Estimated by a model fitted to DFT

anatase (titanium dioxide), manganese replacing titanium adjacent to interstitial lithium
functional: ML-estimated HSE06
remark: shallow levels aren't counted
transition level above valence band (+3/+2): 0.78 eV

monoclinic hafnium oxide, silicon replacing oxygen adjacent to interstitial fluorine
functional: surrogate HSE06
remark: shallow levels aren't counted
transition level above valence band (+1/0): 3.27 eV

zinc-blende GaSb (F-43m), Ca on Ga's site next to Ti on Ga's site
functional: ML-predicted HSE06
binding energy (positive if they attract) (Ca_Ga(-1) + Ti_Ga(+1) → Ca_Ga–Ti_Ga(0)): 0.28 eV

4H-silicon carbide, nitrogen replacing carbon adjacent to tungsten replacing carbon
functional: surrogate HSE06
remark: shallow levels aren't counted
transition level above valence band (+2/+1): 1.82 eV